Surrogate-model predictions

| Crystal | Symmetry | Case | Functional | Remark | Result |
|---|---|---|---|---|---|
| monoclinic ZrO2 | P21/c | Ba on Zr's site next to interstitial H | ML-hybrid DFT (HSE06) | - | binding energy (positive if they attract) (between neutral defects) 3.84 eV |
| SiC | F-43m | Y migration by the vacancy mechanism, 3C, on Si's site, paired with a vacancy of Si, charge +3 | ML-predicted hybrid DFT (HSE06) | - | migration barrier 5.93 eV |
| HfO2 | Pca21 | Lu on Hf's site next to interstitial Cr | ML-hybrid DFT (HSE06) | - | binding energy (positive if they attract) (Lu_Hf(-1) + Cr_i(-3) → Lu_Hf–Cr_i(-4)) -0.12 eV |
| wurtzite AlN | P63mc | Li at an interstitial site next to a Ga-on-Al substitution (Li_i–Ga_Al) | ML-hybrid DFT (HSE06) | shallow levels aren't counted | transition level above valence band (+1/-1) 5.27 eV |
| wurtzite GaN | - | Re-on-Ga substitution next to a C-on-Ga substitution (Re_Ga–C_Ga) | ML-hybrid DFT (HSE06) | - | binding energy (positive if they attract) (between neutral defects) 1.3 eV |
| β-Ga2O3 | C2/m | Si on Ga's site next to interstitial Li | ML-estimated hybrid DFT (HSE06) | - | binding energy (positive if they attract) (between neutral defects) -0.36 eV |
| Sc2O3 | Ia-3 | I migration by the interstitial mechanism, bixbyite, charge +3 | ML-predicted DFT (r2SCAN) | - | migration barrier 1.83 eV |
| zinc-blende CdTe | F-43m | Ti-on-Cd substitution next to an In-on-Cd substitution (Ti_Cd–In_Cd) | ML-estimated hybrid DFT (HSE06) | shallow levels aren't counted | transition level above valence band (+2/+1) 0.55 eV |
| sapphire (Al2O3) | - | Sn-on-Al substitution next to a C-on-O substitution (Sn_Al–C_O) | ML-estimated hybrid DFT (HSE06) | shallow levels aren't counted | transition level above valence band (+3/+1) 2.46 eV |
| A-La2O3 | - | Sr-on-La substitution next to an In-on-La substitution (Sr_La–In_La) | ML-predicted hybrid DFT (HSE06) | shallow levels aren't counted | transition level above valence band (-1/-3) 4.78 eV |
| BN | F-43m | Zr-on-B substitution next to an As-on-B substitution (Zr_B–As_B) | ML-estimated hybrid DFT (HSE06) | - | binding energy (positive if they attract) (As_B(0) + Zr_B(+1) → As_B–Zr_B(+1)) 0.71 eV |
| CaF2 | Fm-3m | Cl–vacancy pair moving on the F sublattice, fluorite-type, 3+ charge state | ML-predicted DFT (r2SCAN) | - | migration barrier 1.94 eV |
| HfZrO4 | Pc | Na-on-Hf substitution next to an Al-on-Zr substitution (Na_Hf–Al_Zr), ordered mixed crystal | surrogate hybrid DFT (HSE06) | shallow levels aren't counted | transition level above valence band (0/-1) 1.22 eV |
| SiO2 | P3221 | C interstitial migration, α-quartz, 4+ charge state | ML-hybrid DFT (HSE06) | - | migration barrier 1.63 eV |